At the ML-r²SCAN level, AlGaLa4Li2 (#166) shows an interband contribution to ε2 at 1.25 eV of 34.2.
According to ML-r²SCAN, Ca3NpBi2O6 (P31m) has a maximum plasma frequency of 4.72 eV.